Estimated by a model fitted to DFT

Mg(i), q = +2 in SiC (P63mc) (4H) was studied in ML-r2SCAN, where its migration barrier equals 2.46 eV.
W atom at an interstitial site with charge 0 in GeO2 (P3121) (α-quartz) was studied in estimated r2SCAN, where its migration enthalpy equals 1.65 eV.